A fitted model's guesses for materials that may not exist (not calculations):

- largely disordered W3Si–ZrO2 interface: ML-DFT-r2SCAN (remark: a learned potential made the glass) ideal work of separation with unrelaxed surfaces 2.67 J/m^2
- hexagonal Ru(10-10) on a cubic GaAs(100) substrate, fit 2: ML-r2SCAN+rVV10 with HSE06 band edges (remark: this method failed a lab check) n-type barrier height 1.02 eV
- amorphous B29Si28Zr26Ga17 oxide: ML-r2SCAN+rVV10 (remark: a learned potential made the glass) energy of formation -2.86 eV per atom
- Sr3CuO4 (Cm), N on O's site: ML-r2SCAN with HSE06 band edges (remark: further charges may be stable) transition level ε(0/+) measured from the VBM 0.89 eV
- Hf2Nb (C2/m): ML-DFT-r2SCAN intraband plasma frequency 4.03 eV
- SrZn4B4W6S23 (P-62m): ML-DFT-r2SCAN ion-clamped dielectric constant (r²SCAN) 7.14
- BTO (BaTiO3) (P4mm), Ba_i diffusion, ion charge: 2, path: the easiest: ML-r2SCAN on a learned potential's paths migration barrier E_m 0.30 eV
- iron monostannide (FeSn) (P4/mmm), (Sn_Fe + Fe_Sn) defect complex, charge: 0: ML-DFT-r2SCAN energy required to interchange two atoms on nearby lattice sites 1.60 eV
- Sr3CuMnO6 (C2/c): ML-DFT-HSE06 optical permittivity ε_opt 4.20
- barium borate (BaB2O4) (P-4m2), oxygen vacancy hopping, ion charge: -2, path: the easiest: ML-HSE06 on a learned potential's paths migration barrier E_m 0.61 eV
- NiSb2–c-BN(110) interface: ML-r2SCAN with HSE06 band edges (remark: this method failed a lab check) n-type barrier height 2.60 eV
- ordered Be2PdSe2.5S0.5 (P-4m2), (114) facet, from the bulk band edges: ML-DFT-r2SCAN ionisation energy 5.69 eV